Estimated by a model fitted to DFT

* zinc-blende InP, -2 state of the S_P-V_P pair: ML-r2SCAN migration energy 2.35 eV
* monoclinic HfO2, nearest-neighbour configuration of Li substituting for Hf and a single In atom replacing Hf: estimated HSE06 binding energy at E_F = mid-gap -0.49 eV
* cubic Y2O3 (Ia-3), C on O's site next to Hf on Y's site: ML-estimated HSE06 charge-neutral pair binding energy 2.81 eV
* monoclinic ZrO2, complex of one Be atom in an interstitial position and a single As atom replacing Zr at nearest-neighbour separation: ML-estimated HSE06 (remark: shallow levels aren't counted) transition level above valence band (+3/+1) 2.61 eV
* fluorite CaF2, C_F substitution paired with an extra, interstitial H atom: ML-estimated HSE06 (remark: shallow levels aren't counted) thermodynamic +2/0 level above the valence band 4 eV
* 4H-SiC, Mn_C-P_Si complex: ML-estimated HSE06 (remark: shallow levels aren't counted) ε(+2/+1) − E_V 0.92 eV
* Ge-I, interstitial Cu in the first coordination shell of the Sb-on-Ge substitution: estimated HSE06 binding energy for E_F pinned at the valence band's top -0.32 eV
* bixbyite In2O3, Mg occupying one In site as a nearest neighbour of the O interstitial: ML-predicted HSE06 binding energy (positive if they attract) (Mg_In(0) + O_i(+1) → Mg_In–O_i(+1)) 1.58 eV